Provenance: each value below was estimated by a machine-learned model emulating the named method, and none was calculated or measured. Some random noise has been added.

If you need the interfacial dopant segregation energy for the F interstitial sitting between the Al film and the Ge(111) surface (remark: an idealized interface), ML-estimated r2SCAN gives about -1.4 eV.
Density functional theory with ML-estimated r2SCAN puts the dopant segregation energy (best interface site relative to the semiconductor interior, negative if the interface is preferred) for Se at a site normally held by Ge sitting between the Nb5Si3 film and the Ge(001) surface (remark: an idealized interface) at about -2.54 eV.
Note on interstitial B at the plane of contact between Nb5Si3 (relaxed from COD 1528784) and SiGe(001) (remark: an idealized interface): best-site segregation energy (interface minus semiconductor interior) with ML-estimated r2SCAN is about -4.06 eV.
ML-estimated r2SCAN | a substitutional N atom at the interface of Si(111) with an overlayer of MgGa2 (remark: an idealized interface) | interfacial dopant segregation energy | -1.4 eV
At the ML-estimated r2SCAN level, the interfacial dopant segregation energy for the Se-on-Si substitution at the interface of SiGe(110) with an overlayer of Ni (fcc) (remark: an idealized interface) is -1.7 eV.
The bulk-to-interface transfer energy (dopant energy at the best interface site minus that in the semiconductor) obtained with ML-estimated r2SCAN for an interface between Ti2Pd3 and Si(001) containing the O_i defect (remark: an idealized interface) is -1.15 eV.
Within the ML-estimated r2SCAN approximation, the interfacial segregation energy for the C_Si substitutional defect at the plane of contact between amorphous Zr0.9Y0.1O1.95 and Si(001) (remark: an idealized interface; a learned potential made the glass) takes the value -1.4 eV.
If you need the interfacial segregation energy for N at a site normally held by Si at the interface of amorphous Tb2O3 on Si(001) (remark: an idealized interface; a learned potential made the glass), ML-estimated r2SCAN gives -3.52 eV.
The ML-estimated r2SCAN result for the best-site segregation energy of an interstitial Na atom at the plane of contact between NbCr2 and Si(111) (remark: an idealized interface) is about -1.66 eV.
